Properties predicted by machine learning for possibly hypothetical materials (not calculations):

monoclinic Y<sub>4</sub>AlTe<sub>2</sub>S (P2/m, monoclinic) by ML-r2SCAN+rVV10 -> predicted band gap 0.00 eV
Sc6Nb2C7 (Fm-3m) by ML-DFT-r2SCAN -> predicted band gap 0.00 eV
triclinic lanthanum pentaphosphate (LaP<sub>5</sub>O<sub>14</sub>) (P-1, triclinic) by ML-DFT-r2SCAN -> predicted band gap 5.92 eV
orthorhombic CsCa<sub>3</sub>Cl<sub>7</sub> (Pmm2, orthorhombic) by ML-r2SCAN+rVV10 -> predicted band gap 5.63 eV